Formula	Symmetry	Functional	Daylight transmittance of a 10 nm film [%]
RhZn4Ga	C2/c	ML-r²SCAN	16.3
Ti₃Cr₂Si₄	R32	ML-r²SCAN	23.0
Ba2In3Ga	Cm	ML-r²SCAN	14.6
Zr6CuTe2	P-62m	ML-r²SCAN	24.0
Ba3Rh2As3	Cmcm	ML-r²SCAN	42.4
Y₃Mg₂Cu	P4/mmm	ML-r²SCAN	33.5
Ca2Pd4Sn3Si	P-4m2	ML-r²SCAN	45.8
SrCdGe	P63/mmc	ML-r²SCAN	19.0
LaCrAl₁₁	C2/m	ML-r²SCAN	12.2
NbFe3Zn2	P4/mmm	ML-r²SCAN	20.9
Mg2Ba3Zn	R-3m	ML-r²SCAN	38.8
Y₃RuGa₃Sn₂	P3̄m1	ML-r²SCAN	21.8
IrRh₂O₃	P4/mmm	ML-r²SCAN	39.4
NiPt₂	Cmcm	ML-r²SCAN	16.5
Lu₃Mn₂Si₃	Cmcm	ML-r²SCAN	27.6
Sr₄Cd₃Si₅	P6₃/mmc	ML-r²SCAN	28.8